AlNi15Cu4 (115) in P4/mmm; an ML model of the study of adsorption in HSE06 (starting from r2SCAN's structures); ΔE_ads(CO) at the HSE06 level -1.91 eV
Tb3ONSe2 in C2/m, La-for-O substitution (La_O); ML-r2SCAN with HSE06 band edges (remark: further charges may be stable; 4f levels left out); (1+/0) level relative to the valence band maximum 2.27 eV
MoCo2Pt (112) in I-4m2; ML-PBEsol; work function φ 5.07 eV
MoNi4 on CdZnTe2(001); ML-r2SCAN with HSE06 band edges (remark: this method failed a lab check); n-SBH 0.87 eV